Machine-learning estimates, not calculations

At the ML-r2SCAN+rVV10 level, P4/mbm Mo3B2(100) on P63/mmc Ho(0001) shows a separation work of 4.1 J m-2.

According to ML-r2SCAN+rVV10, a cubic ScNiSb(110)/sulvanite-type Cu3TaTe4(110) stack has a separation work of 1.1 J m-2.

According to ML-r2SCAN+rVV10, P-3m1 Ag2F(10-10) on Fd-3m Fe3O4(100) has a separation work of 1.8 J m-2.

At the ML-r2SCAN+rVV10 level, an orthorhombic GeSe(001)/orthorhombic ZnSb(100) stack shows a separation work of 0.3 J m-2.

At the ML-r2SCAN+rVV10 level, an anti-ThCr2Si2-type Gd2BiO2(103)/body-centered cubic Nb(110) stack shows a separation work of 2.6 J m-2.

At the ML-r2SCAN+rVV10 level, a face-centered cubic Al(100)/orthorhombic YGe(111) stack shows a separation work of 1.8 J m-2.

According to ML-r2SCAN+rVV10, a tetragonal TiSb2(101)/rhombohedral SrCN2(01-12) stack (remark: this method failed a lab check: work of separation) has a separation work of 0.7 J m-2.

At the ML-r2SCAN+rVV10 level, a monoclinic CuAl(10-1)/trigonal CaMg2Bi2(0001) stack (remark: this method failed a lab check: work of separation) shows a separation work of 1.6 J m-2.

At the ML-r2SCAN+rVV10 level, In(101) on C-terminated Ti3AlC(001) (remark: this method has passed no lab check, and failed one on pairs that react) shows an ideal work of separation (W_sep) of 2.1 J m-2.

At the ML-r2SCAN+rVV10 level, a cubic TaIr3(100)/tetragonal SrMoO4(101) stack (remark: this method failed a lab check: work of separation) shows a separation work of 1 J m-2.

At the ML-r2SCAN+rVV10 level, an antifluorite Rh2P(100)/tetragonal CuAl2(101) stack shows a separation work of 4.6 J m-2.

At the ML-r2SCAN+rVV10 level, Sc(0001) on LaPO4(010) (remark: this method failed a lab check: a work of adhesion's change between two substrates) shows an ideal work of separation (W_sep) of 1.1 J m-2.

At the ML-r2SCAN+rVV10 level, a cubic SrMg(111)/4H SiC(0001)A stack (remark: this method failed a lab check: work of separation) shows a separation work of 3.2 J m-2.

At the ML-r2SCAN+rVV10 level, a tetragonal TiAl(101)/half-Heusler DyNiSb(110) stack (remark: this method failed a lab check: work of separation) shows a separation work of 2.5 J m-2.

At the ML-r2SCAN+rVV10 level, an AlB2-type YbSi2(10-11)/tetragonal Ti2N(111) stack shows a separation work of 2.9 J m-2.

At the ML-r2SCAN+rVV10 level, P6/mmm YCo5(11-21) on Pn-3m Ag2O(110) (remark: this method failed a lab check: work of separation) shows a separation work of 3.5 J m-2.